Surrogate-model predictions

According to ML-estimated r2SCAN+rVV10, the C2/m Ti₈Se₃ (201̄)/P6₃/mmc VP (101̄0) interface has a work of separation of 4.2 J/m².